Predictions of a model fitted to DFT (not first-principles results).

## amorphous Mg53Si47 oxide
ML-r2SCAN+rVV10 results
remark: a learned potential made the glass
density: 2.78 g cm⁻³

## amorphous HfO2-SiO2-Al2O3 (molar ratio 64.5:26.2:9.3)
ML-r2SCAN+rVV10 results
remark: a learned potential made the glass
density: 6.79 g cm⁻³

## amorphous Se59Ge28Sb7In6
ML-r2SCAN+rVV10 results
remark: a learned potential made the glass
density: 4.77 g cm⁻³

## amorphous Fe68N17Al15 oxide
ML-r2SCAN+rVV10 results
remark: a learned potential made the glass
density: 4.50 g cm⁻³

## amorphous W61Ni26Mo13
ML-r²SCAN results
remark: a learned potential made the glass
density: 15.78 g cm⁻³

## amorphous Nb70As15Se15
ML-r2SCAN+rVV10 results
remark: a learned potential made the glass
density: 7.61 g cm⁻³

## amorphous Te82P14Ge4
ML-r2SCAN+rVV10 results
remark: a learned potential made the glass
density: 5.40 g cm⁻³

## amorphous Se45Ga29Sb26
ML-r2SCAN+rVV10 results
remark: a learned potential made the glass
density: 5.21 g cm⁻³

## amorphous Si46Sb40Zr14
ML-r2SCAN+rVV10 results
remark: a learned potential made the glass
density: 5.07 g cm⁻³

## amorphous Hf33Al27Ba23Sc17 oxide
ML-r2SCAN+rVV10 results
remark: a learned potential made the glass
density: 5.91 g cm⁻³

## amorphous La2O3-ZrO2-SiO2 (molar ratio 48.1:43:8.9)
ML-r2SCAN+rVV10 results
remark: a learned potential made the glass
density: 5.87 g cm⁻³

## amorphous Sb46Te46Ge8
ML-r2SCAN+rVV10 results
remark: a learned potential made the glass
density: 5.89 g cm⁻³

## amorphous Zr0.77Hf0.23O1.63N0.24
ML-r2SCAN+rVV10 results
remark: a learned potential made the glass
density: 6.50 g cm⁻³

## amorphous Sb56Zn27Ga17 oxide
ML-r2SCAN+rVV10 results
remark: a learned potential made the glass
density: 5.90 g cm⁻³

## amorphous Sr76Ta16La8 oxide
ML-r2SCAN+rVV10 results
remark: a learned potential made the glass
density: 5.27 g cm⁻³

## amorphous Mo56Ti15P21Nb8
ML-r²SCAN results
remark: a learned potential made the glass
density: 8.02 g cm⁻³